| crystal | symmetry | case | method | remark | result |
|---|---|---|---|---|---|
| a-SiO$_{2}$/a-HfO$_{2}$ (oxide layer: 75% Ac + 25% Al) | - | - | ML-r²SCAN | a learned potential made the glass; this method failed a lab check; the HfO2 is largely crystalline | threshold-voltage change (ΔV$_{TH}$) -0.480 V |
| C$_{20}$H$_{22}$O$_{6}$ | #5 | antisite H on the C sublattice | ML-HSE | further charges may be stable | acceptor ionization energy (0/−1) 2.24 eV |
| HfSr$_{6}$O$_{8}$ | #225 | La substitutional on Sr, defect formation energy minimized over growth conditions | ML-r2SCAN with HSE06 band edges | further charges may be stable | defect formation energy E^f for a mid-gap Fermi level -1.45 eV |
| indium phosphide/GaAs$_{0.75}$Sb$_{0.25}$, coherently strained to (001)-oriented In$_{0.6875}$Ga$_{0.3125}$As | - | - | ML-HSE06 + spin-orbit coupling | this method failed a lab check | conduction band discontinuity ΔE$_{c}$ (positive if higher in the second layer) -0.10 eV |
| ReZnAs$_{2}$P$_{4}$ | #61 | - | ML-r²SCAN | - | compression modulus 116 GPa |
| BiVAm$_{2}$TeO$_{10}$ | #2 | - | ML-r²SCAN | without LO-TO splitting | highest-frequency Γ mode without LO–TO splitting 810 cm^-1 |
| germanium-antimony-selenium glass (13 at.% Ge, 20 at.% Sb and 67 at.% Se) | - | - | ML-r2SCAN with HSE06's shift | a learned potential made the glass; this method failed a lab check | predicted Tauc-plot optical bandgap 1.58 eV |
| Al$_{20.6}$Ta$_{11.5}$Si$_{2.8}$O$_{65.2}$ glass | - | - | an ML model of a learned potential | - | density ρ 4.72 g/cm^3 |
| Cd$_{3}$BaC$_{4}$O$_{12}$ | #123 | pair of Ba_Cd and Cd_Ba antisite defects, charge: 0 | ML-r²SCAN | - | energy cost of swapping two nearby atoms 1.89 eV |
| Ca0.5Pb0.5Zr0.5Hf0.5O3/Sr0.5Pb0.5Hf0.75Sn0.25O3 on Ca0.5Pb0.5Zr0.5Hf0.5O3(001) | - | - | an ML model of a dielectric-dependent hybrid + spin-orbit coupling | this method failed a lab check | valence band discontinuity ΔE$_{v}$ (positive if higher in the first layer) 0.34 eV |
| CrInCu$_{2}$O$_{4}$ | #139 | - | ML-r²SCAN | - | static dielectric constant 10.2 |
| Ru$_{7}$Nb$_{2}$CaSr$_{7}$O$_{34}$ | #156 | - | ML-r²SCAN | - | modulus of rigidity 30.4 GPa |
| AlBiBa$_{2}$O$_{5}$ | #57 | - | ML-HSE | - | formation energy per atom -2.50 eV/atom |
| Sn$_{2}$BeMgP$_{4}$ | #82 | Ge substitutional on P | ML-r2SCAN with HSE06 band edges | further charges may be stable | (+1/0) donor level above the valence band 0.21 eV |
| Hf$_{2}$LiN$_{3}$ | #71 | (011) face, from the bulk band edges | ML-r²SCAN | - | VBM depth below vacuum 4.20 eV |
| OsBa$_{6}$Po$_{2}$ | #225 | - | ML-r2SCAN+rVV10 | - | modulus of rigidity 8.4 GPa |
| TaTi$_{5}$C$_{4}$ | #12 | $\mathrm{V_{C}}$ migration, path: the easiest | ML-r2SCAN on a learned potential's paths | - | migration barrier 3.40 eV |
| AlMg on amorphous ZrO2 | - | - | ML-r²SCAN | a learned potential made the glass; this method failed a lab check | metal gate effective work function 3.54 eV |
| Ca$_{12}$SbO$_{32}$P$_{7}$ | #1 | - | ML-r2SCAN+U | - | compression modulus 85 GPa |
| lanthanum indate/K$_{0.5}$Ag$_{0.5}$NbO$_{3}$, coherently strained to (001)-oriented BaTiO$_{3}$ | - | - | an ML model of a dielectric-dependent hybrid + spin-orbit coupling | this method failed a lab check | valence band discontinuity ΔE$_{v}$ (positive if higher in the first layer) -0.22 eV |
| Fd-3m ZnGa2O4(100) on R-3m Ba3Nb2O8(01-12) | - | - | ML-r2SCAN+rVV10 with HSE06 band edges | - | valence band discontinuity ΔE$_{v}$ (positive if higher in the film) -0.60 eV |
| Ti$_{5}$Mg$_{3}$Gd$_{4}$O$_{19}$ | #14 | - | ML-HSE | - | ε$_{inf}$ 4.52 |
| LiAg7Cd4Si4S16 | P1 | - | ML-r2SCANh | - | predicted band-gap energy 2.47 eV |
| Cr in Ru at 850 K | - | - | ML-r²SCAN | - | grain boundary segregation free energy -0.18 eV |
| Sn$_{19.1}$Zn$_{14}$Ga$_{5.8}$O$_{61}$ glass | - | - | ML-r2SCAN+rVV10 | a learned potential made the glass | density ρ 6.17 g/cm^3 |
| Cl$_{2}$Ag$_{6}$C | #166 | - | ML-r²SCAN | - | predicted band-gap energy 0.00 eV |
| ZrGe on GaN(0001) | - | - | ML-r2SCAN with HSE06 band edges | this method failed a lab check | electron injection barrier 0.92 eV |
| AlY$_{4}$Se$_{2}$ | #38 | - | ML-r²SCAN | - | ħω_p 2.21 eV |
| PbCd$_{3}$K$_{12}$I$_{2}$F$_{18}$ | #167 | at T = 300 K | ML-r2SCAN+rVV10 | - | isotopically pure lattice thermal conductivity 0.96 W/(m K) |
| Tl$_{17}$TaTe$_{3}$S$_{4}$Cl$_{8}$ | #38 | - | ML-r2SCAN+rVV10 | - | predicted band-gap energy 1.11 eV |
| Ti$_{4}$La$_{2}$O$_{11}$ | #176 | - | ML-HSE | - | predicted band-gap energy 4.49 eV |
| antimony(0001)/1L α-In$_{2}$Se$_{3}$ (tetrahedral indium down) | - | - | ML-r2SCAN+rVV10 | - | work of adhesion W$_{adh}$ for rigid separation 0.22 J/m2 |